# Predictions of a model fitted to DFT (not simulated directly)

| Compound | Space group | Case | Functional | Result |
|---|---|---|---|---|
| Ti3SnO8 | P-43m | at 300 K | ML-r2SCAN+U | lattice thermal diffusivity 1.1 mm²/s |
| tetragonal V₉Cr₅Sn₆ | P4₂/mcm, #132 | - | ML-r²SCAN | magnetisation 0.02 T |
| MgTa2Pt2 | P4/mbm | - | ML-r²SCAN | resistivity times mean free path along best axis 11 ×10⁻¹⁶ Ω m² |
| rhombohedral SrAu₄Ta₂Rh | R3̄m, #166 | - | ML-r²SCAN | reflectance (450 nm) 51 % |
| KRbOS | I-4m2 | - | ML-r2SCAN+rVV10 shifted to the HSE06 gap | efficiency of an ideal solar cell 0.5 μm thick by direct absorption 1 % |
| monoclinic CaB₂Te₄ | Cc, #9 | - | ML-r²SCAN | elastic constant (C44) 14 GPa |
| tetragonal Sr₂PdPt₃Ga₄ | P4̄m2, #115 | - | ML-r²SCAN | resistivity times mean free path 15 ×10⁻¹⁶ Ω m² |
| FeS₂(100)/Au₂O₃(010) interface, coincidence cell 2 | - | - | ML-r2SCAN+rVV10 | shortest distance across 1.9 Å |